Estimates, from a fitted model

Columns: ML-estimated energy gap [eV]; ML-estimated enthalpy of formation [eV/atom]; ML-estimated volume per atom [Å³ per atom]
Sr3B2P4 = 1.88, -0.9, 24.0
ordered Zn0.5Cd1.5SCl2 = 3.27, -1.2, 24.1
Ca4As2Br0.3I2.7 = 2.06, -1.7, 31.7
Tl2TeBr3Cl3 = 2.22, -0.78, 31.0
V0.08Al0.92F3 = 5.15, -3.8, 11.30
Cd3Te2WO10 = 3.78, -1.5, 14.54
DyCeO3 = 2.83, -3.9, 14.96
ScPSe2S2 (P-1) = 1.92, -1.0, 23.8
Bi0.8Sb1.2ErO4Cl (P4/mmm) = 2.31, -2.2, 16.07
ZrFeO0.48F5.52 = 3.37, -3.3, 14.22
HfGd2S5 = 1.54, -2.1, 20.3
NaCaN = 1.78, -0.53, 16.92
Se0.75Te0.25O3 (Pnma) = 3.50, -0.69, 14.75
SrMg2AlP3 = 1.82, -1.0, 22.1
Ag2Ga10CaSr8Se25 = 2.31, -1.3, 26.2
AuBe2NaO3F2 (R32) = 2.79, -2.2, 11.39
SrNb1.6Ta0.4V2O11 (Cm) = 2.17, -2.8, 14.85
RbH6C2S2IO4 = 3.55, -0.80, 14.35
Rh3Er3V4O19 = 1.86, -2.5, 12.36
ZnAl4P4Se = 2.36, -0.8, 20.9
Ba0.95Sr0.05SeO4 = 5.11, -2.0, 15.70
Ca0.5Ba0.5Te = 3.30, -2.0, 37.1
BiSn2Se2I3 (Cmcm) = 1.30, -0.39, 34.2
Cd0.12Zn0.5S0.88Se0.5 = 2.12, -0.53, 20.9